ScNiO₂(10-11) [R-3m] | an ML model of the study of adsorption in HSE06+D4 (starting from r2SCAN's structures) | HSE06+D4 adsorption energy of hydrogen -0.60 eV
Ir₃HfB₂(21-30) [P6/mmm] | an ML model of the study of adsorption in HSE06+D4 (starting from r2SCAN's structures) | HSE06+D4 adsorption energy of hydrogen -1.12 eV
Ca4Mg4Al2Ni [P63mc], (10-10) surface | ML-RPBE | RPBE adsorption energy of CO -1.15 eV
WVZn₂RbO₈(20-1) [P2₁/c] | an ML model of the study of adsorption in HSE06+D4 (starting from r2SCAN's structures) | energy of adsorption of NH₃ from the D4-corrected HSE06 hybrid functional -1.16 eV
Tl₂Sb₄S(20-25) [R-3m] | ML-RPBE | RPBE adsorption energy of H 0.32 eV
BaTiO3 [P212121], (001) surface | an ML model of the study of adsorption in HSE06 (starting from r2SCAN's structures) | OH adsorption energy (HSE06) 1.81 eV
Ir5Ta [Cmmm], (131) surface | ML-RPBE | RPBE adsorption energy of OH -0.28 eV
Ti₂S₃(0001) [R-3m] | an ML model of the study of adsorption in HSE06+D4 (starting from r2SCAN+rVV10's structures) | HSE06+D4 adsorption energy of oxygen 1.66 eV
RhGdCu2P2 [P-3m1], (11-20) surface | ML-RPBE | RPBE adsorption energy of S -1.45 eV
Al₅Ag₅Ba₂(001) [Pmmm] | ML-RPBE | RPBE adsorption energy of CO -0.73 eV
Co₃MnZrSc(02-21) [R3m] | an ML model of the study of adsorption in HSE06+D4 (starting from r2SCAN's structures) | energy of adsorption of OH from the D4-corrected HSE06 hybrid functional -2.26 eV
Ru₆Ga₁₁HfSr₃(010) [Cmcm] | ML-RPBE | RPBE adsorption energy of H -0.33 eV
Ti₈ZnSi₃Bi₂Te₄S₂(001) [P-42m] | ML-RPBE | RPBE adsorption energy of N 1.06 eV
AlCo₂Ge₂(0001) [P-3m1] | ML-RPBE | RPBE adsorption energy of N 0.70 eV
Yb2Y9Fe4Br3 [C2221], (130) surface | ML-RPBE | RPBE adsorption energy of N -2.26 eV
Ca₂B₆O₁₁(103) [P2₁/c] | ML-RPBE | RPBE adsorption energy of H 1.39 eV
Ca2Mg2Ga [Immm], (010) surface | ML-r2SCAN meta-GGA | hydrogen adsorption energy calculated with the r²SCAN functional -0.73 eV
Pd₄SrCuAs₄(010) [Cmmm] | ML-RPBE | RPBE adsorption energy of CH₃ 0.97 eV
SnUSe(001) [I4/mmm] | ML-RPBE | RPBE adsorption energy of HCOO -1.15 eV
Co₆MgAs₄(10-10) [P-6m2] | ML-r2SCAN meta-GGA | r²SCAN adsorption energy of NH₂ -0.86 eV
Al4Ge3 [C2221], (011) surface | ML-r2SCAN meta-GGA | fluorine adsorption energy calculated with the r²SCAN functional -2.00 eV
Bi₂Y₄Cs₂C₁₁(010) [Pm] | an ML model of the study of adsorption in HSE06 (starting from r2SCAN's structures) | CO adsorption energy (HSE06) -0.58 eV
Al₃Te₂(20-21) [P-3m1] | ML-RPBE | RPBE adsorption energy of O -1.39 eV
spinel Sc₂MgTe₄(111) | an ML model of the study of adsorption in HSE06 (starting from r2SCAN+rVV10's structures) | CO adsorption energy (HSE06) -0.66 eV